ML-r2SCAN gives Cu3Zn21La7P32 [Fmm2] an energy difference between the first and second conduction bands of 0.06 eV.
ML-r2SCAN predicts that nickel(II) tellurite (NiTeO3) [P21/c] has an energy difference between the first and second conduction bands of 0.02 eV.
ML-r²SCAN+rVV10 gives Rb15Cs25Br24Cl16 [Cmce] an energy difference between the first and second conduction bands of 0.25 eV.
ML-r²SCAN+rVV10 gives PbLi6CsFr3I12 [P-1] an energy difference between the first and second conduction bands of 0.22 eV.